Machine-learning estimates, not calculations

Formula, Method, Remark, Ideal work of separation (W_sep) [J/m²]
Pt2Si3(10-10) [P63/mmc] grown on PbTiO3(100) [P4mm], surrogate r2SCAN+rVV10, this method failed a lab check: work of separation, 1.2
V2AlC(0001) [P63/mmc] grown on Ti3AlN(110) [Pm-3m], surrogate r2SCAN+rVV10, -, 4.3
LiPd(10-10) [P-6m2] grown on BaMoO3(100) [Pm-3m], surrogate r2SCAN+rVV10, -, 2.1
SrRuO3(010) [Pnma] grown on ZnGeAs2(100) [I-42d], surrogate r2SCAN+rVV10, this method failed a lab check: work of separation, 2.1